crystal  space group  case  functional  remark  result
NaSnSb  #186  -  ML-r2SCAN+rVV10  -  average lattice thermal conductivity κL at 300 K without isotope scattering (Boltzmann transport equation, r2SCAN) 1.83 W/m-K
SrGa2As2  #14  -  ML-r2SCAN+rVV10  -  ΔHf -0.77 eV per atom
interface of InAs1−xPx (x = 0.375) with Si0.4375Ge0.5Sn0.0625, strained to InP (110)  -  -  ML-HSE06 + SOC  this method failed a lab check  VBM of InAs0.625P0.375 relative to Si0.4375Ge0.5Sn0.0625 -0.40 eV
Sn4O7  R-3  -  ML-r2SCAN+rVV10  -  predicted energy band gap 1.40 eV
melt-quenched amorphous silicon tantalum oxide (Ta/(Si+Ta) = 0.28)  -  -  an ML model of a learned potential  -  mass density 3.54 g/cm^3
Pt3Sn on top of O-terminated diamond(110)  -  -  ML-DFT-r2SCAN  -  specific interfacial energy 2.28 J/m2
Ca6Bi2AsP  #14  substitutional O on the P site (O_P)  ML-DD-RSH-CAM  further charges may be stable  (+1/0) donor level above the valence band 1.44 eV
BaPd3Si  #74  -  ML-DFT-r2SCAN  -  bulk modulus K 90 GPa